Note: every value here is a machine-learned estimate of the named method's result; none was calculated or measured. Some random noise has been added.

What does ML-HSE06 give for the defect binding energy (pair and separate parts all uncharged, positive means bound) of a single La atom replacing Ge and a vacancy side by side in germanium? 3.1 eV.
The ML-HSE06 result for the binding energy of the nearest-neighbour pair of the Au interstitial and the Pd-on-Ge substitution in germanium (remark: all defects neutral) is 0.99 eV.
Within the ML-r2SCAN approximation, the dopant segregation energy (positive if the dopant prefers the semiconductor interior to every interface site) for Mg on a host lattice site where Ir meets SiGe(110) (remark: an idealized interface) takes the value about -2.2 eV.
ML-r2SCAN relaxed work of separation for an interface holding F at a coverage of 0.95 ML between Pd(111) and ZnWO4(010) (wolframite structure) (remark: not checked against measurements): 0.1 J/m².
For Ru(0001) deposited over 8.8 atoms/nm² of H on HfO2(001) (baddeleyite structure) (remark: not checked against measurements), ML-r2SCAN gives the interfacial work of separation (both surfaces relaxed, impurity retained by the one that binds it more strongly) as 0.6 J/m2.
For the relaxed work of adhesion for Cd(0001) in contact with tetragonal zirconia-type ZrO2(101) across an interface containing B at 12.1 atoms per nm² (remark: not checked against measurements), the ML-r2SCAN value is about 0.43 J/m².
ML-HSE06 puts the neutral binding energy (referenced to the two isolated neutral defects, positive if pairing is favoured) for zinc-blende CdTe with the Li_Cd substitutional defect sitting right next to the Pt interstitial at 1.8 eV.
Our ML-HSE06 estimate of the pair binding energy (energy of the isolated neutral defects minus that of the neutral pair) for an extra C atom between lattice sites in the first coordination shell of one Ti atom in place of a host Al atom in AlAs (F-43m) is 2.2 eV.
For one Hf atom in an interstitial position and Ca on the Ge sublattice side by side in germanium, ML-HSE06 gives the neutral binding energy (referenced to the two isolated neutral defects, positive if pairing is favoured) as 2.5 eV.
In this work, the neutral-interstitial binding energy for germanium containing interstitial Cu attached to a dopant-vacancy complex of composition P3V at the ML-HSE06 level is 3.67 eV.
